Estimated by a model fitted to DFT

formula	case	theory	migration barrier [eV]
monoclinic HfO2	interstitial indium diffusion, 3+ charge state	surrogate hybrid DFT (HSE06)	2.39